Estimates, from a fitted model

Yes — the room-temperature ML-estimated thermal conductivity λ of AgGdTe2 is 0.95 W/(m K).